Values estimated by a neural network for possibly hypothetical materials:

When amorphous TiO2 on monolayer MoSe2 is calculated with ML-r2SCAN with hybrid band edges (remark: a learned potential made the glass; this method failed a lab check), the electron injection barrier is 0.0 eV.

When the 4H-SiC–a-Zr0.9Y0.1O1.19N0.51 interface is calculated with ML-r2SCAN with hybrid band edges (remark: a learned potential made the glass; this method failed a lab check), the electron injection barrier is -0.3 eV.

We ran ML-r2SCAN with hybrid band edges on the GaSb–a-N2O5 interface (remark: a learned potential made the glass; this method failed a lab check) and found that its electron injection barrier is 2.3 eV.

When the single-layer WSe2–a-Nb0.8Sn0.2O2.4 interface is calculated with ML-r2SCAN with hybrid band edges (remark: a learned potential made the glass; this method failed a lab check), the electron injection barrier is -0.5 eV.

We ran ML-r2SCAN with hybrid band edges on the SiGe–a-PO1.82N0.45 interface (remark: a learned potential made the glass; this method failed a lab check) and found that its electron injection barrier is 4.0 eV.

We ran ML-r2SCAN with hybrid band edges on the GaN–a-Hf0.7Lu0.3O1.85 interface (remark: a learned potential made the glass; this method failed a lab check) and found that its electron injection barrier is 1.8 eV.

We ran ML-r2SCAN with hybrid band edges on the single-layer WSe2–a-Ga0.6Sr0.4Se0.79N0.34 interface (remark: a learned potential made the glass; this method failed a lab check) and found that its electron injection barrier is 1.2 eV.

We ran ML-r2SCAN with hybrid band edges on the GaN–a-Ga0.6Pr0.4O1.5 interface (remark: a learned potential made the glass; this method failed a lab check; 4f levels left out) and found that its electron injection barrier is 1.0 eV.